Crystal & Symmetry & Functional & Static permittivity \\
\hline
ordered Sc$_{2}$Te$_{1.5}$Se$_{1.5}$ & R3m & ML-r²SCAN and r²SCAN+rVV10 & 22.1 \\
Hg(CP$_{4}$N$_{2}$S)$_{2}$(SCN)$_{2}$ & P-1 & ML-r²SCAN+rVV10 and HSE06 & 6.6 \\
ZrGeTe$_{4}$ & Cmc2$_{1}$ & ML-r²SCAN and r²SCAN+rVV10 & 16.8 \\
BaGa$_{4}$TiN$_{6}$ & Cm & ML-DFT-PBEsol & 16.5 \\
Cl₃Cs₂FPt & Amm2 & ML-r²SCAN and r²SCAN+rVV10 & 4.60 \\
CuCdGaS$_{3}$ & C222$_{1}$ & ML-r²SCAN and r²SCAN+rVV10 & 9.8 \\
MgNiGe2O6 & C2/c & ML-r²SCAN+U, with HSE06's ε∞ & 8.0 \\
Ni$_{3}$W$_{2}$O$_{8}$(TeO$_{3}$) & C2/m & ML-r²SCAN+U and HSE06 & 10.0 \\
K$_{2}$ZnSnO$_{3}$ & P2$_{1}$ & ML-r²SCANh & 8.9 \\
Li2FeP2O7 & P21 & ML-r²SCAN+U, with HSE06's ε∞ & 6.21 \\
K$_{3}$ScV$_{2}$O$_{8}$ & P-3m1 & ML-DFT-PBEsol & 15.2 \\
CrTe3Se3SO16 & P21/c & ML-r²SCAN, with HSE06's ε∞ & 11.0 \\